Estimates, from a fitted model

# ML-estimated stiffness coefficient C11 [GPa]; ML-estimated melting temperature T_m [K]; ML-estimated highest Raman-active frequency [wavenumbers]; ML-estimated hardness [HV]; ML-estimated thermal conductivity k [W m⁻¹ K⁻¹]
ordered Cs0.5Rb0.5Cl, 36.9, 895, 130, 16.8, 0.9
Fe0.55Ni0.45, 209, 1521, 290, 202, 90
Ta3Ga2, 339, 2120, 310, 995, 20
Mg0.75Ca0.25C0.99, 182, 1649, 1100, 731, 8
CeCo4Sb12, 182, 1222, 260, 550, 2.9
NbSiTi, 288, 2435, 430, 1331, 22
Im-3m MoAsK, 65, 1309, 360, 308, 5.4
KNiBr3, 35.3, 907, 250, 81, 1.0
Tm0.9Dy0.1, 82, 1679, 140, 63, 9
Zr3Si, 198, 2060, 330, 971, 6.6
P4/nmm GdIO, 103, 1757, 480, 309, 2.7
NIr9, 587, 2350, 380, 555, 43
Te13N2, 44.3, 573, 480, 110, 1.9
Pb0.78Sn0.22Te, 110, 1137, 37, 39.6, 1.7
Li2Pb2SeI4, 36.6, 806, 250, 63, 0.36
Pm-3m CsBaF3, 68, 1274, 250, 92, 1.5
Nb3C, 345, 2365, 620, 954, 22
SnRu, 246, 1770, 240, 637, 15
Cs2AlCr, 18.1, 628, 310, 81, 1.7
SrW3F18, 27.7, 511, 790, 245, 1.2
YVS4, 96, 1393, 480, 306, 2.6
Ti2Ge, 242, 2191, 350, 1087, 19
Nb0.26Mo0.74, 414, 2598, 270, 388, 120
Co0.92Rh0.08, 262, 1662, 270, 199, 100